Machine-learning estimates, not calculations

Q: What does ML-estimated hybrid DFT (HSE06) give for As substituting for Zr neighboring H in an interstitial position in HfZrO4 (Pc, no. 7) (alloy in an ordered configuration)?
A: The E_bind for As_Zr^{+} + H_i^{+} ⇌ (As_Zr-H_i)^{2+} (positive if bound) is 0.28 eV.